Ga5Ag2Au3S10 [Cc, no. 9], (010)-oriented surface | an ML model of the study of adsorption in HSE06+D4 (starting from r2SCAN's structures) | adsorption energy ΔE_S calculated with HSE06+D4 0.33 eV
La6Pd2C [P21/c], (011) surface | ML-r2SCAN | surface energy σ 0.79 J/m2
Cd2ScInO5 [Cmc2_1, no. 36] | ML-r2SCAN | effective mass of holes 2.50 m_0
amorphous silicon bismuth oxynitride (Si0.73Bi0.27O1.599N0.178) | ML-r2SCAN (remark: a learned potential made the glass) | total dielectric constant (electronic + ionic) 8.0